Rough figures, taken from calculations and perturbed at random

[approximate HSE06] 4H-SiC in P63mc, As on Si's site next to a vacancy of Si (remark: As_Si–v_Si can rearrange into a lower defect; v_Si(-4) may not be converged; v_Si can rearrange into a lower defect): pair binding energy (As_Si(+1) + v_Si(-4) → As_Si–v_Si(-3)) = 1.97 eV
[approximate HSE06] monoclinic HfO2, nearest-neighbour pair of substitutional C on the O site and a single Ti atom replacing Hf: equilibrium binding energy at mid-gap = 1.64 eV
[approximate HSE06] theta-Al2O3, Ga on Al's site next to N on O's site: binding energy for all-neutral constituents = -0.05 eV
[approximate HSE06] HfZrO4 in Pc, N on O's site next to Sc on Hf's site, an ordered alloy: energy lowering upon pairing, N_O(+4) + Sc_Hf(-1) → N_O–Sc_Hf(+3) = 1.51 eV
[approximate HSE06] wurtzite GaN, Mn_Ga-Ga_i complex (remark: Mn_Ga–Ga_i(+1) has rearranged away from the named sites): binding energy of the neutral pair = 3.83 eV
[approximate HSE06] Si2N2O in Cmc21, first-neighbour pair formed by one F atom in place of a host O atom and a vacant Si site (remark: the host may rearrange around F_O–v_Si(+1); v_Si can rearrange into a lower defect): charge-conserving binding energy for F_O(+1) + v_Si(0) → F_O–v_Si(+1) = 3.49 eV
[approximate HSE06] InGaZnO4 in P2/m, Mg occupying one Zn site in the first coordination shell of N occupying one O site, an ordered alloy: binding energy at E_F = the conduction band's bottom = -0.29 eV
[approximate HSE06] alpha-quartz GeO2 in P3121, vacant Ge site and a single H interstitial on neighbouring sites (remark: v_Ge–H_i can rearrange into a lower defect; v_Ge can rearrange into a lower defect): binding energy of the complex formed via v_Ge(-2) + H_i(+1) → v_Ge–H_i(-1) = 2.82 eV
[approximate HSE06] beta-Ga2O3, empty Ga lattice site immediately neighbouring Zn at a site normally held by Ga (remark: Zn_Ga–v_Ga can rearrange into a lower defect; v_Ga(+1) can rearrange into a lower defect; the host may rearrange around v_Ga(+1); v_Ga can rearrange into a lower defect): fixed-charge binding energy (q = 0) = 0.37 eV
[approximate HSE06] diamond cubic Si in Fd-3m, B on Si's site next to Zn on Si's site: energy gain upon B_Si(-1) + Zn_Si(0) → B_Si–Zn_Si(-1) = 0.11 eV
[approximate HSE06] HfSiO4 in I41/amd, F at a site normally held by O directly beside the O monovacancy: (-1/-2) level measured from the valence band maximum = 5.74 eV
[approximate HSE06] fluorite CaF2, Ca-site Be with an adjacent Ca vacancy [-2]: migration barrier (in all three dimensions) = 1.21 eV